Surrogate-model predictions for known or invented materials

Calculations on In0.25Ga0.75As/Al0.9375Ga0.0625As on GaAs(110) with ML-HSE06+SOC yield a predicted E<sub>g</sub>(second layer) of 1.96 eV.

With ML-HSE06+SOC, we obtain for the junction between CdMgS (Cd content 75%) and In<sub>0.6875</sub>Al<sub>0.25</sub>Ga<sub>0.0625</sub>As<sub>0.5</sub>P<sub>0.5</sub>, (001) orientation, at the in-plane lattice constant of InP a predicted E<sub>g</sub>(second layer) of 1.38 eV.

Calculations on Si/Si0.375Ge0.625 on Ge(110) with ML-HSE06+SOC yield a predicted E<sub>g</sub>(second layer) of 0.89 eV.

Calculations on the junction between GeSn (Sn content 3.125%) and SiGe (Ge content 87.5%), (001) orientation, at the in-plane lattice constant of InAs<sub>0.1875</sub>P<sub>0.8125</sub> with ML-HSE06+SOC yield a predicted E<sub>g</sub>(second layer) of 0.327 eV.

Calculations on AlAs/Hg0.0625Cd0.9375S on Zn0.125Cd0.875Se(001) with ML-HSE06+SOC yield a predicted E<sub>g</sub>(second layer) of 1.75 eV.

With ML-HSE06+SOC, we obtain for the junction between Al<sub>0.125</sub>Ga<sub>0.875</sub>As<sub>0.75</sub>P<sub>0.25</sub> and GaP, (110) orientation, at the in-plane lattice constant of Al<sub>0.75</sub>Ga<sub>0.25</sub>P a predicted E<sub>g</sub>(second layer) of 2.24 eV.

Calculations on the junction between GaP and AlAsP (P content 18.75%), (001) orientation, at the in-plane lattice constant of AlP<sub>0.875</sub>Sb<sub>0.125</sub> with ML-HSE06+SOC yield a predicted E<sub>g</sub>(second layer) of 1.90 eV.

With ML-HSE06+SOC, we obtain for the junction between AlAsSb (Sb content 37.5%) and InAlAs (In content 56.25%), (001) orientation, at the in-plane lattice constant of In<sub>0.5</sub>Al<sub>0.5</sub>As a predicted E<sub>g</sub>(second layer) of 1.30 eV.

Calculations on the junction between AlAs and Al<sub>0.1875</sub>Ga<sub>0.8125</sub>As<sub>0.75</sub>Sb<sub>0.25</sub>, (001) orientation, at the in-plane lattice constant of InP with ML-HSE06+SOC yield a predicted E<sub>g</sub>(second layer) of 0.89 eV.

Calculations on the junction between GaAsSb (Sb content 25%) and GaPSb (Sb content 43.75%), (001) orientation, at the in-plane lattice constant of GaAs with ML-HSE06+SOC yield a predicted E<sub>g</sub>(second layer) of 1.31 eV.

With ML-HSE06+SOC, we obtain for the junction between Ge and Si<sub>0.84375</sub>Ge<sub>0.125</sub>Sn<sub>0.03125</sub>, (001) orientation, at the in-plane lattice constant of InP a predicted E<sub>g</sub>(second layer) of 0.409 eV.

With ML-HSE06+SOC, we obtain for the junction between InP and AlGaSb (Al content 50%), (001) orientation, at the in-plane lattice constant of In<sub>0.875</sub>Al<sub>0.125</sub>As a predicted E<sub>g</sub>(second layer) of 1.13 eV.